ML-r2SCAN+rVV10 shifted to the HSE06 gap predicts that SnLaCuSe3 (space group Cmcm, #63) has a birefringence in the long-wavelength limit of 0.17. ML-r2SCAN shifted to the HSE06 gap predicts that Bi2PrCoO6 (space group P21/c) has a birefringence in the long-wavelength limit of 0.09. ML-r2SCAN shifted to the HSE06 gap gives Pb2MnO5 (space group C2/m, #12) a birefringence in the long-wavelength limit of 0.17. ML-r2SCAN shifted to the HSE06 gap predicts that RbAgHfSeS2 (space group Pnn2, #34) has a birefringence in the long-wavelength limit of 0.25. ML-r2SCAN shifted to the HSE06 gap gives C10H8Er2N4O14S (space group C2/c, #15) a birefringence in the long-wavelength limit of 0.23. ML-r2SCAN shifted to the HSE06 gap gives Bi3Zn2Ta3O14 (space group R-3m) a birefringence in the long-wavelength limit of 0.06. ML-r2SCAN+rVV10 shifted to the HSE06 gap gives C6H8Cl2Co2Ag (space group P2/c, #13) a birefringence in the long-wavelength limit of 0.11. ML-r2SCAN shifted to the HSE06 gap gives CsZn(SO4)Cl (space group P2_1/c, #14) a birefringence in the long-wavelength limit of 0.024. ML-r2SCAN shifted to the HSE06 gap gives La2O2(SO4) (space group I-42m, #121) a birefringence in the long-wavelength limit of 0.024. ML-r2SCAN+U shifted to the HSE06 gap predicts that Ba3CdZnSc2As2O5 (space group P2, #3) has a birefringence in the long-wavelength limit of 0.13. ML-r2SCAN+U+rVV10 shifted to the HSE06 gap predicts that TlYCdCl6 (space group Pc, #7) has a birefringence in the long-wavelength limit of 0.026. ML-r2SCAN+rVV10 shifted to the HSE06 gap gives K9Rb3P2S9 (space group P-3m1, #164) a birefringence in the long-wavelength limit of 0.021. ML-r2SCAN shifted to the HSE06 gap predicts that Na5Ho4Si4O16F (space group I-4) has a birefringence in the long-wavelength limit of 0.007. ML-r2SCAN+rVV10 shifted to the HSE06 gap gives GdBO2Br2 (space group P4mm, #99) a birefringence in the long-wavelength limit of 0.06. ML-r2SCAN+rVV10 shifted to the HSE06 gap predicts that CsLi2CeSb2 (space group P-3c1, #165) has a birefringence in the long-wavelength limit of 0.09. ML-r2SCAN+rVV10 shifted to the HSE06 gap predicts that Rb3Y3PuS8 (space group R-3m, #166) has a birefringence in the long-wavelength limit of 0.17. ML-r2SCAN+rVV10 shifted to the HSE06 gap gives C13H7Cl2FO2 (space group P21) a birefringence in the long-wavelength limit of 0.3. ML-r2SCAN+rVV10 shifted to the HSE06 gap predicts that In12H21ClO3Mn2 (space group P-1, #2) has a birefringence in the long-wavelength limit of 0.24. ML-r2SCAN shifted to the HSE06 gap+SOC gives CsUO3F (space group P2_1/m, #11) a birefringence in the long-wavelength limit of 0.13. ML-r2SCAN+rVV10 shifted to the HSE06 gap predicts that RbNaGeS3 (space group P-1) has a birefringence in the long-wavelength limit of 0.12. ML-r2SCAN+rVV10 shifted to the HSE06 gap predicts that C2H2BIF3N (space group P-1, #2) has a birefringence in the long-wavelength limit of 0.4. ML-r2SCAN+rVV10 shifted to the HSE06 gap gives C28H30N4O2S2 (space group P-1, #2) a birefringence in the long-wavelength limit of 0.5. ML-r2SCAN shifted to the HSE06 gap gives AgBS2 (space group P21) a birefringence in the long-wavelength limit of 0.4. ML-r2SCAN shifted to the HSE06 gap+SOC gives C10H22O2 (space group P31m, #157) a birefringence in the long-wavelength limit of 0.010.